Estimates for ideal, clean interfaces

compound; functional; remark; work per unit area to separate the interface into two free surfaces [J/m2]
B20 PdGa(111) deposited on hexagonal Cd(0001); estimated r2SCAN+rVV10; -; 2.05
cubic FeNi3(111) deposited on hexagonal BaAgSb(0001); estimated r2SCAN+rVV10; this method failed a lab check: work of separation; 0.89
P-3m1 Pr2O2S(0001) on F-43m AlAs(110); estimated r2SCAN+rVV10; -; 0.87
tetragonal VNi3(112) deposited on orthorhombic ZrSi(111); estimated r2SCAN+rVV10; -; 3.82
rock-salt HoS(100) deposited on antiperovskite K3OI(100); estimated r2SCAN+rVV10; this method failed a lab check: work of separation; 1.36
C15 MgCu2(110) deposited on orthorhombic HfSi2(010); estimated r2SCAN+rVV10; -; 3.41
cubic TaN(100) deposited on cubic Ca3SnO(100); estimated r2SCAN+rVV10; this method failed a lab check: work of separation; 0.87
I41/amd Mo2N(001) on P63/mmc Zr3Al3C5(0001); estimated r2SCAN+rVV10; -; 2.78
tetragonal Hf2Ge(211) deposited on tetragonal Ni3P(110); estimated r2SCAN+rVV10; -; 3.35
cubic LaNi2(111) deposited on trigonal CaCd2Sb2(01-11); estimated r2SCAN+rVV10; this method failed a lab check: work of separation; 1.78
tetragonal PaAs2(001) deposited on monoclinic ZnV2O6(001); estimated r2SCAN+rVV10; this method failed a lab check: work of separation; 1.23
Fm-3m VN(100) on P63/mmc PtSb(10-11); estimated r2SCAN+rVV10; -; 1.43
cubic RhSi(100) deposited on CrB-type TaB(010); estimated r2SCAN+rVV10; -; 4.78
orthorhombic Fe3C(110) deposited on hexagonal Mg(10-10); estimated r2SCAN+rVV10; -; 1.93
trigonal Ta2C(0001) deposited on cubic HoTl(100); estimated r2SCAN+rVV10; -; 3.43
monoclinic Ta2Te3(20-1) deposited on orthorhombic KCuO2(010); estimated r2SCAN+rVV10; this method failed a lab check: work of separation; 0.23
hexagonal Ta2AlC(0001) deposited on tetragonal MnPd(110); estimated r2SCAN+rVV10; -; 4.37
hexagonal CdSe(11-20) deposited on rhombohedral Ga2O3(01-12); estimated r2SCAN+rVV10; -; 0.89
hexagonal NiSb(10-10) deposited on orthorhombic SnS(100); estimated r2SCAN+rVV10; this method failed a lab check: work of separation; 0.41
P4/mmm CoPt(100) on P63/mmc Tb(0001); estimated r2SCAN+rVV10; -; 5.1
fcc Cu(100) deposited on spinel ZnAl2S4(100); estimated r2SCAN+rVV10; this method failed a lab check: work of separation; 1.39
Fm-3m LaMg3(100) on P63/mmc Hf(0001); estimated r2SCAN+rVV10; -; 2.28
Pm-3m TaIr3(100) on C2/m AlNbO4(001); estimated r2SCAN+rVV10; this method failed a lab check: work of separation; 2.1
cubic CdSe(100) deposited on orthorhombic Na3AgO2(110); estimated r2SCAN+rVV10; -; 1.05